These calculated values have been blurred a little, so none is exact.

When v_Co-mediated Re_Co diffusion in cobalt (P6₃/mmc, hcp) is treated with approximate DFT-r2SCAN, the activation energy of diffusion is 2.75 eV.
Entry for interstitial W (Wᵢ) diffusion in titanium dioxide (I4₁/amd, anatase, +6 charge state) (remark: In r2SCAN a form with the displaced host atom further from the guest, or the host further rearranged, lies up to 0.5 eV below the lowest compact form): approximate DFT-HSE06 migration barrier (in all three dimensions) = about 2.70 eV.
Going by approximate r²SCAN+rVV10, the work of separation for a cubic AcH₂(110)/rhombohedral Ni₃Se₂(011̄2) stack should be 1.86 J/m².
We report the approximate r²SCAN+rVV10 with HSE06 band edges conduction offset (film less substrate) for the orthorhombic MoO₃(100)/orthorhombic Na₂PtO₂(001) interface as -2.16 eV.
This section concerns the In₀.₅Al₀.₅P/In₀.₅Ga₀.₅P(001) heterostructure with an interfacial P atom replaced by S (1.55×10¹⁴ per cm²), whose segregation energy (from the interior of In0.5Ga0.5P) in approximate DFT-HSE06 is about 0.0 eV.
The approximate PBE0 number for the transition level above valence band (+1/-1) of a defect pair of C on the O site and interstitial Li (C_O–Liᵢ) in monoclinic gallium oxide is 3.26 eV.
Modelling a defect pair of Mg on a lattice site and S on a lattice site (Mg_C–S_C) in diamond (carbon) with approximate DFT-HSE06, one finds that the transition level above valence band (+1/0) is 0.71 eV.
Using approximate DFT-HSE06, we find that the metastable transition level below conduction band (0/-1) for interstitial H (Hᵢ) in zincblende gallium phosphide is 1.24 eV.
Approximate HSE06 + SOC hole barrier from the first layer into the second for the Hg₀.₅Zn₀.₅S₀.₀₆₂₅Se₀.₄₃₇₅Te₀.₅–Cd₀.₄₃₇₅Mg₀.₅₆₂₅Se₀.₇₅Te₀.₂₅ heterointerface on a (001) ZnTe substrate: 0.8 eV.
For the segregation energy (from the interior of GaN) of indium sitting on aluminum or gallium sites where the AlN layer meets the underlying GaN(0001) (2.85×10¹⁴ per cm²), approximate DFT-r2SCAN yields -0.1 eV.
In approximate DFT-HSE06, the migration barrier (in all three dimensions) associated with v_O-mediated S_O diffusion in magnesium oxide (Fm3̄m, rock-salt, +2 charge state) is about 2.19 eV.
If you need the vacancy formation energy for v_W-mediated Mg_W diffusion in tungsten (Im3̄m, bcc), approximate DFT-r2SCAN gives 3.30 eV.
With approximate r²SCAN+rVV10 with HSE06 band edges, the valence offset (film less substrate) for the rhombohedral CaSnF₆(112̄0)/tetragonal YPO₄(110) interface is about -3.0 eV.
